Surrogate-model predictions.

Calculations on the neutral N vacancy (V_N) in Zr16Zn2Fe4N3 (C2/m, #12) (N-rich) with ML-DFT (r2SCAN) yield a ΔEf of 4.14 eV. Calculations on an orthorhombic TiSi(001)/cubic AlP(110) Schottky contact with ML-r2SCAN+rVV10 with HSE06 band edges (remark: this method failed a lab check) yield an Ec − EF at the interface of 0.68 eV. With ML-r2SCAN+rVV10, we obtain for Al2Tl3Ag3Se9 (P-1, #2) an E_f of -0.43 eV/atom. With ML-r2SCAN+rVV10, we obtain for the (0 0 1) surface plane of LaGaC (P-1, #2) a workfunction of 3.20 eV. Calculations on melt-quenched amorphous As48Si31Se16Sb5 with ML-r2SCAN+rVV10 (remark: a learned potential made the glass) yield a gravimetric density of 4.03 g/cc. With ML-HSE06 + SOC, we obtain for the CdxMg1−xTe (x = 0.5)/ZnxMg1−xTe (x = 0.3125) heterojunction, strained to Zn0.5Cd0.5Te (001) (remark: this method failed a lab check) a CBO (Zn0.3125Mg0.6875Te − Cd0.5Mg0.5Te) of 0.32 eV. With ML-DFT (r2SCAN), we obtain for Li12TaCl3O7 (Fddd, #70) an ion-clamped dielectric constant of 2.90. With ML-r2SCAN+rVV10, we obtain for P213 PdGa(110) on Pna21 ZnCl2(010) (remark: this method failed a lab check) a work of separation (WoS) of 0.70 J m-2. With ML-DFT (r2SCAN), we obtain for NaZnSnAs (P212121, #19) (temperature: 300) an average lattice thermal conductivity κL at 300 K without isotope scattering (Boltzmann transport equation, r2SCAN) of 1.49 W/m·K. Calculations on crystalline MgNb on top of amorphous Al2O3, with 2 interfacial O atoms per nm² with ML-DFT (r2SCAN) (remark: a learned potential made the glass; this method failed a lab check) yield an eWF of 3.48 eV. Calculations on bilayer TaReTe4 with ML-r2SCAN+rVV10 (remark: this method failed a lab check) yield a reversible work of separation per unit interface area of 0.347 J m-2. With ML-BEEF-vdW, on RPBE's structures, we obtain for the (10-14) surface plane of ErTaC2 (R-3m, #166) a BEEF-vdW chlorine adsorption energy E_ads of -1.37 eV. Calculations on LiAsO3 (R-3c, #167) with ML-r2SCANh (remark: without LO-TO splitting) yield a highest phonon wavenumber at q = 0 (without LO–TO splitting) of 822 cm-1. With ML-hybrid DFT (HSE06), we obtain for Y2ZrGeSe6 (P2/c, #13) an estimated band gap of 1.30 eV. Calculations on a Li dopant on a Cd site (Li_Cd) in CdInPS (Pmm2, #25) with ML-r2SCAN+rVV10 with HSE06 band edges (remark: further charges may be stable) yield a (0/-) defect level above the top of the valence band of 0.14 eV. With ML-DFT (r2SCAN), we obtain for crystalline V3Nb on top of amorphous SiO2 (remark: a learned potential made the glass; this method failed a lab check) an eWF of 3.90 eV. With ML-DD-RSH-CAM with spin-orbit coupling, we obtain for BaBi2Te4 (Pnma, #62) an estimated band gap of 0.75 eV. Calculations on M'-type GdTaO4(001)/tetragonal CaMoO4(101) with ML-r2SCAN+rVV10 with HSE06 band edges (remark: 4f levels left out) yield a VBO (GdTaO4 − CaMoO4) of -0.02 eV. Calculations on the SrTiO3/Sr0.5Pb0.5Sn0.5Ge0.5O3 heterojunction, strained to SrTiO3 (001) with an ML model of a dielectric-dependent hybrid + SOC (remark: this method failed a lab check) yield a CBO (Sr0.5Pb0.5Sn0.5Ge0.5O3 − SrTiO3) of -0.62 eV. With ML-r2SCAN+rVV10, we obtain for the (001) surface of CaBiCuS3 (P21/m) (from the bulk band edges) a valence band maximum below the vacuum level of 4.87 eV. Calculations on Pd and F on each other's sites in Pd3F8 (P21/c) (charge: 0) with ML-r2SCAN+rVV10 yield a close anti-site pair energy of 2.99 eV. Calculations on the OsO2/diamond(110) interface with ML-r2SCAN with HSE06 band edges (remark: this method failed a lab check) yield an Ec − EF at the interface of 3.87 eV. Calculations on Bi2CdO4 (C2/m, #12) with ML-DFT (r2SCAN) yield a hole eff. mass of 1.96 mₑ. With ML-r2SCAN+rVV10, we obtain for tetragonal AgTcO4(001) deposited on hexagonal CaAgAs(10-10) (remark: this method failed a lab check) a work of separation (WoS) of 1.43 J m-2.